Surrogate-model predictions

[ML-predicted r2SCAN+rVV10] cubic Nb3Al2C(100)/matlockite-type BaHBr(001) (remark: this method failed a lab check: work of separation): work of separation = 0.59 J/m²
[ML-predicted r2SCAN+rVV10] P-4m2 Ga2AsP(112) [zincblende (110)] on Fm-3m Mg2Si(110): work of separation = 1.13 J/m²
[ML-predicted r2SCAN+rVV10] P-3m1 Ni2In3(01-11) on Fd-3m C(111) (remark: this method failed a lab check: work of separation): work of separation = 2.82 J/m²
[ML-predicted r2SCAN+rVV10] Fm-3m Au(110) on R-3m Pt3Te4(0001): work of separation = 1.26 J/m²
[ML-predicted r2SCAN+rVV10] cubic LiI(110)/tetragonal Ba2ZnN2(110): work of separation = 0.48 J/m²
[ML-predicted r2SCAN+rVV10] β-Co(100)/cubic HfRu(110): work of separation = 4.25 J/m²
[ML-predicted r2SCAN+rVV10] rhombohedral NiS(02-21)/trigonal CaMg2N2(0001) (remark: this method failed a lab check: work of separation): work of separation = 1.07 J/m²
[ML-predicted r2SCAN+rVV10] P-3m1 Ta2C(0001) on P-3m1 Co2AlSi2(11-20): work of separation = 4.63 J/m²
[ML-predicted r2SCAN+rVV10] TiC(110) (rock salt type) covered by Be(0001) (remark: this method has passed no lab check, and failed one on pairs that react): work of separation = 4.54 J/m²
[ML-predicted r2SCAN+rVV10] P4/mmm MnPt(110) on P-3m1 CaMg2Bi2(10-11) (remark: this method failed a lab check: work of separation): work of separation = 1.56 J/m²
[ML-predicted r2SCAN+rVV10] Fm-3m Rh2P(110) on Pnma YScO3(110) (remark: this method failed a lab check: work of separation): work of separation = 1.07 J/m²
[ML-predicted r2SCAN+rVV10] orthorhombic Cr3C2(001)/tetragonal Y2BiO2(001): work of separation = 2.74 J/m²